Ca₆CdMnO₈ in P4/mmm | ML-r2SCAN+U | effective hole mass along the crystallographic c axis: 2.93 m₀
BaMoBrNi₂ in I4/mmm | ML-DFT-r2SCAN | electron spin polarisation at ε_F: 6 %
Ba₃Ge₄Se in P6₃mc, 300 K | ML-r2SCAN+rVV10 | polycrystalline lattice thermal conductivity (100 nm grain size): 0.71 W m-1 K-1
RbLuS₂(10-14) deposited on BaSe(100) | ML-r2SCAN+rVV10 | d_min (film–substrate): 2.96 Å
Sr₃MgNi₃ in Cmcm | ML-DFT-r2SCAN | wavelength at the reflectance minimum: 502 nm
YMo₂Ni₄ in I4/mmm | ML-DFT-r2SCAN | hyperbolic bandwidth: 0.000 eV
LiLaP₂S₆ in P2₁/c | ML-r2SCAN+rVV10 | C12: 23 GPa
KMgF₃(110) deposited on CaS(100) | ML-r2SCAN+rVV10 | d_min (film–substrate): 2.35 Å
ThMn₂Rh₃ in P6/mmm | ML-DFT-r2SCAN | product of resistivity and mean free path: 14.5 ×10⁻¹⁶ Ω m²
amorphous Al₀.₇₁Mg₀.₁₈La₀.₁₁OxNy (N/(N+O) = 0.07) | ML-r2SCAN+rVV10 (remark: a learned potential made the glass) | cation coordination number (mean): 4.71
Y₂Ru₂As in C2/c | ML-DFT-r2SCAN | rms band velocity at the Fermi level: 2.73 ×10⁵ m/s
Sr₂GaAgMo₉W₃ in P2₁/m | ML-DFT-r2SCAN | interband imaginary permittivity ε″ at 1 eV: 38.8